Machine-learning estimates, not calculations

- LaAlO3 (R-3c), Br_i with charge -1, rhombohedral: ML-estimated r2SCAN migration barrier 1.19 eV